Task: estimate the ML-r2SCAN result for Al2CTe (I-42d).
Answer: isotopically pure average lattice thermal conductivity at 300 K (r2SCAN, BTE) 22.6 W m-1 K-1

Q: What does ML-r2SCAN+rVV10 give for Pb2RbCs3Ge2 (I-42d) (temperature: 300)?
A: The isotopically pure average lattice thermal conductivity at 300 K (r2SCAN, BTE) is 0.240 W m-1 K-1.

Task: estimate the ML-r2SCAN+U result for CsRbNi2F6 (P-1) (at 300 K).
Answer: lattice contribution to thermal conductivity in the isotopically pure limit 1.51 W m-1 K-1

Task: estimate the ML-r2SCAN+rVV10 result for AlBa2Se3 (C2/m) (temperature: 300).
Answer: isotopically pure average lattice thermal conductivity at 300 K (r2SCAN, BTE) 1.07 W m-1 K-1

Q: What does ML-r2SCAN give for GaSc10K3O18 (Pmmn)?
A: The isotopically pure average lattice thermal conductivity at 300 K (r2SCAN, BTE) is 5.0 W m-1 K-1.

Task: estimate the ML-r2SCAN result for Mo3Fe2Lu2Cs2O16 (Pc).
Answer: isotopically pure average lattice thermal conductivity at 300 K (r2SCAN, BTE) 0.86 W m-1 K-1

Task: estimate the ML-r2SCAN+rVV10 result for K6Ca10Ge2MoP8 (P-1) (temperature: 300).
Answer: isotopically pure average lattice thermal conductivity at 300 K (r2SCAN, BTE) 1.27 W m-1 K-1

Task: estimate the ML-r2SCAN+U result for Al3LuZn2O8 (R-3m) (at 300 K).
Answer: lattice contribution to thermal conductivity in the isotopically pure limit 14.4 W m-1 K-1

Q: What does ML-r2SCAN give for MgSr2Si3O9 (Pnna) (at 300 K)?
A: The lattice contribution to thermal conductivity in the isotopically pure limit is 2.38 W m-1 K-1.

Q: What does ML-r2SCAN give for InBeY3S7 (P63) (at 300 K)?
A: The lattice contribution to thermal conductivity in the isotopically pure limit is 1.63 W m-1 K-1.

Q: What does ML-r2SCAN give for Sc7AuB24O48 (C2) (temperature: 300)?
A: The isotopically pure average lattice thermal conductivity at 300 K (r2SCAN, BTE) is 4.0 W m-1 K-1.

Q: What does ML-r2SCAN+rVV10 give for SbO3H (Fdd2) (at 300 K)?
A: The lattice contribution to thermal conductivity in the isotopically pure limit is 12.7 W m-1 K-1.

Task: estimate the ML-r2SCAN+rVV10 result for Cs2PS5 (P-1) (at 300 K).
Answer: lattice contribution to thermal conductivity in the isotopically pure limit 0.47 W m-1 K-1

Q: What does ML-r2SCAN give for Sn2PtOsNb2 (P3m1) (at 300 K)?
A: The lattice contribution to thermal conductivity in the isotopically pure limit is 12.9 W m-1 K-1.

Q: What does ML-r2SCAN give for niobium oxytrifluoride (I41/a) (temperature: 300)?
A: The isotopically pure average lattice thermal conductivity at 300 K (r2SCAN, BTE) is 2.08 W m-1 K-1.

Q: What does ML-r2SCAN give for Sr3P3N7 (P21/c) (at 300 K)?
A: The lattice contribution to thermal conductivity in the isotopically pure limit is 4.1 W m-1 K-1.

Q: What does ML-r2SCAN+U give for MnCsF4 (P21/c) (at 300 K)?
A: The lattice contribution to thermal conductivity in the isotopically pure limit is 0.98 W m-1 K-1.

Task: estimate the ML-r2SCAN+U result for MnTi5P6O24 (P1) (at 300 K).
Answer: lattice contribution to thermal conductivity in the isotopically pure limit 2.88 W m-1 K-1

Task: estimate the ML-r2SCAN result for Co2GeO5 (Pnnm) (at 300 K).
Answer: lattice contribution to thermal conductivity in the isotopically pure limit 19.8 W m-1 K-1

Task: estimate the ML-r2SCAN+rVV10 result for CsAuNpS3 (Cmcm).
Answer: isotopically pure average lattice thermal conductivity at 300 K (r2SCAN, BTE) 2.26 W m-1 K-1

Q: What does ML-r2SCAN give for MnAg2P2S6 (C2/c) (at 300 K)?
A: The lattice contribution to thermal conductivity in the isotopically pure limit is 0.97 W m-1 K-1.

Q: What does ML-r2SCAN give for BaSr3O4 (P63mc) (at 300 K)?
A: The lattice contribution to thermal conductivity in the isotopically pure limit is 5.5 W m-1 K-1.

Task: estimate the ML-r2SCAN result for calcium metasilicate (R-3) (at 300 K).
Answer: lattice contribution to thermal conductivity in the isotopically pure limit 11.5 W m-1 K-1

Q: What does ML-r2SCAN+rVV10 give for Ba8NbAs5Se6I4 (R-3c) (at 300 K)?
A: The lattice contribution to thermal conductivity in the isotopically pure limit is 0.57 W m-1 K-1.

Task: estimate the ML-r2SCAN+rVV10 result for Ga2CoSe4 (I-4).
Answer: isotopically pure average lattice thermal conductivity at 300 K (r2SCAN, BTE) 10.4 W m-1 K-1

Task: estimate the ML-r2SCAN result for ReRb3O5 (P-421m) (at 300 K).
Answer: lattice contribution to thermal conductivity in the isotopically pure limit 0.59 W m-1 K-1

Task: estimate the ML-r2SCAN result for BiRbO2 (R-3m) (at 300 K).
Answer: lattice contribution to thermal conductivity in the isotopically pure limit 2.84 W m-1 K-1

Task: estimate the ML-r2SCAN result for Nb2Sm2O7 (Amm2) (at 300 K).
Answer: lattice contribution to thermal conductivity in the isotopically pure limit 3.6 W m-1 K-1

Task: estimate the ML-r2SCAN result for OsRbF6 (R-3) (at 300 K).
Answer: lattice contribution to thermal conductivity in the isotopically pure limit 0.86 W m-1 K-1

Task: estimate the ML-r2SCAN+rVV10 result for ZrSn6Se2S6 (I-4c2) (at 300 K).
Answer: lattice contribution to thermal conductivity in the isotopically pure limit 0.98 W m-1 K-1

Q: What does ML-r2SCAN+rVV10 give for ordered K0.5Na2.5P (Immm) (at 300 K)?
A: The lattice contribution to thermal conductivity in the isotopically pure limit is 1.10 W m-1 K-1.

Task: estimate the ML-r2SCAN result for BeSi4S9 (P42/mnm) (temperature: 300).
Answer: isotopically pure average lattice thermal conductivity at 300 K (r2SCAN, BTE) 5.1 W m-1 K-1